Estimated by a model fitted to DFT

Q: What does surrogate r2SCAN+rVV10 give for bcc Nb(110) on top of tetragonal ScVO₄(110) (remark: this method failed a lab check: work of separation)?
A: The work of separation is 2.3 J/m².

Q: What does surrogate r2SCAN+rVV10 give for tetragonal Mo₅Si₃(110) on top of rhombohedral LiPb(011̄2)?
A: The work of separation is 2 J/m².

Q: What does surrogate r2SCAN+rVV10 give for trigonal CaI₂(0001) on top of cubic InAs(111)A?
A: The work of separation is 0.2 J/m².

Task: estimate the surrogate r2SCAN+rVV10 result for rhombohedral Bi₃Se₄(0001) on top of cubic TiC(100).
Answer: work of separation 0.4 J/m²

Task: estimate the surrogate r2SCAN+rVV10 result for tetragonal SrNb₄O₆(001) on top of B₂₇-TiB(001).
Answer: work of separation 2.9 J/m²

Task: estimate the surrogate r2SCAN+rVV10 result for cubic AgBr(110) on top of orthorhombic AlInN₂(100) [wurtzite (11-20)].
Answer: work of separation 1.1 J/m²

Task: estimate the surrogate r2SCAN+rVV10 result for cubic ZrN(100) on top of cubic OsSi(100) (remark: this method failed a lab check: work of separation).
Answer: work of separation 4 J/m²

Q: What does surrogate r2SCAN+rVV10 give for Ta(110) on Ta2C(01−11) (anti-CdI2 structure) (remark: this method has passed no lab check, and failed one on pairs that react)?
A: The work of separation is 4.5 J/m².

Task: estimate the surrogate r2SCAN+rVV10 result for CuPd(110) on top of CdF₂(111) (remark: this method failed a lab check: a work of adhesion's change between two substrates).
Answer: work of separation 0.8 J/m²

Task: estimate the surrogate r2SCAN+rVV10 result for cubic GaAs(110) on top of tetragonal CuGaSe₂(101).
Answer: work of separation 0.6 J/m²

Q: What does surrogate r2SCAN+rVV10 give for rhombohedral Sr₂NI(101̄4) on top of rhombohedral RbTmO₂(101̄4)?
A: The work of separation is 0.7 J/m².

Q: What does surrogate r2SCAN+rVV10 give for Pnma Co2Si(001) on Fm-3m Al(110)?
A: The work of separation is 3.6 J/m².